Estimates for ideal, clean interfaces

Crystal, Functional, Remark, Work of separation [J/m²]
P213 CoSi(100) on Pm-3m FeNi3(100), surrogate r2SCAN+rVV10, -, 4
cubic FeCo(110) on top of cubic Laves phase NdMg₂(100), surrogate r2SCAN+rVV10, -, 2.9
tetragonal FePt(100) on top of cubic LaPt₂(110), surrogate r2SCAN+rVV10, -, 3
orthorhombic Ta₅B₆(010) on top of B2 YbIn(110), surrogate r2SCAN+rVV10, -, 3.1
cubic SrHg(100) on top of tetragonal Cu₂CdGeSe₄(001), surrogate r2SCAN+rVV10, this method failed a lab check: work of separation, 2.5
cubic LaTe(100) on top of cubic Li₂AgSb(110), surrogate r2SCAN+rVV10, this method failed a lab check: work of separation, 0.8
tetragonal Nb₅Te₄(110) on top of body-centered cubic Ta(110), surrogate r2SCAN+rVV10, -, 2.3
tetragonal Nb₅Se₄(100) on top of tetragonal Y₂BiO₂(103), surrogate r2SCAN+rVV10, -, 0.6
I41/amd MoB(001) on I41md NbP(001), surrogate r2SCAN+rVV10, -, 4.5
I4/mmm La2BiO2(101) on P63/mmc Cr2AlC(0001), surrogate r2SCAN+rVV10, -, 2.2
P6/mmm BaAg5(10-10) on Fm-3m K2PtCl6(111), surrogate r2SCAN+rVV10, this method failed a lab check: work of separation, 1.4
hexagonal C(0001) on top of bct In(110), surrogate r2SCAN+rVV10, -, 0.3
trigonal Ti₂O(101̄0) on top of tetragonal Ni₃P(101), surrogate r2SCAN+rVV10, -, 4.8
P63/mmc Ta2AlC(0001) on Fm-3m Li3Sb(110), surrogate r2SCAN+rVV10, this method failed a lab check: work of separation, 2.5
I4/m Zr5Te4(110) on Pm-3m KMgF3(110), surrogate r2SCAN+rVV10, this method failed a lab check: work of separation, 0.5
CsCl-type HoMg(100) on top of B1 HoS(100), surrogate r2SCAN+rVV10, -, 1.7
body-centered cubic Ta(110) on top of cubic ScNiSb(110), surrogate r2SCAN+rVV10, this method failed a lab check: work of separation, 3.1
cubic Ir(111) on top of orthorhombic InSbS₃(001), surrogate r2SCAN+rVV10, this method failed a lab check: work of separation, 1.7
P63/mmc V2AlC(0001) on P21/c MoO2(100), surrogate r2SCAN+rVV10, -, 3.7
orthorhombic CoGe₂(201) on top of rhombohedral B₁₃C₂(011̄2), surrogate r2SCAN+rVV10, -, 3.2
tetragonal NbP(103) on top of orthorhombic Ir₃Si₄(100), surrogate r2SCAN+rVV10, -, 2.5
hexagonal YSi₂(101̄1) on top of half-Heusler YNiSb(110), surrogate r2SCAN+rVV10, this method failed a lab check: work of separation, 1.8
Hf(0001) on TiC(001) (rock salt structure), surrogate r2SCAN+rVV10, "this method has passed no lab check, and failed one on pairs that react", 3.5
tetragonal CdGeAs₂(100) on top of tetragonal LaOBr(001), surrogate r2SCAN+rVV10, -, 0.3
cubic ScAl₃(110) on top of tetragonal Mn₂Au(110), surrogate r2SCAN+rVV10, -, 2.5
tetragonal CuAl₂(110) on top of hexagonal WS₂(0001), surrogate r2SCAN+rVV10, this method failed a lab check: work of separation, 0.5
cubic Fe(100) on top of tetragonal Pd₄S(100), surrogate r2SCAN+rVV10, -, 3.3
R-3m PtCoO2(0001) on R-3m Sr3P2O8(01-12), surrogate r2SCAN+rVV10, this method failed a lab check: work of separation, 1.6
monoclinic Sc₂Si₂O₇(110) on top of cubic CeO₂(111), surrogate r2SCAN+rVV10, -, 1.5
R-3m Sb2Te3(0001) on Pbca ZnSb(001), surrogate r2SCAN+rVV10, -, 0.2
cubic LaSb(100) on top of rhombohedral YOF(0001), surrogate r2SCAN+rVV10, this method failed a lab check: work of separation, 0.4
Fm-3m CoSi2(110) on I41/amd In2S3(001), surrogate r2SCAN+rVV10, this method failed a lab check: work of separation, 1